Estimated by a model fitted to DFT

Crystal & Space group & System & Method & Remark & Result \\
\hline
InGaZnO$_4$ & P2/m, no. 10 & complex of a S dopant on an O site and vanadium in an interstitial position, atomically ordered alloy & ML-predicted HSE06 & - & E$_b$ ($\mathrm{S_{O}}^{0}$ + $\mathrm{vanadium_{i}}^{3+}$ ⇌ ($\mathrm{S_{O}}$–$\mathrm{vanadium_{i}}$)$^{3+}$, positive means attraction) 0.17 eV \\
2H-AlN & - & Ge-Mn pair ($\mathrm{Ge_{Al}}$–$\mathrm{Mn_{i}}$) & estimated HSE06 & - & E$_b$ ($\mathrm{Ge_{Al}}^{1+}$ + $\mathrm{Mn_{i}}^{0}$ ⇌ ($\mathrm{Ge_{Al}}$–$\mathrm{Mn_{i}}$)$^{1+}$, positive means attraction) 0.22 eV \\
cubic BAs & - & Fe-Si pair ($\mathrm{Fe_{B}}$–$\mathrm{Si_{As}}$) & ML-HSE06 & - & E$_b$ (n-type limit, E$_F$ = E$_c$, positive means attraction) -0.63 eV \\
4H-SiC & - & Ga-Sc pair ($\mathrm{Ga_{Si}}$–$\mathrm{Sc_{C}}$) & ML-predicted HSE06 & shallow levels aren't counted & (2+/1+) CTL above the VBM 0.12 eV \\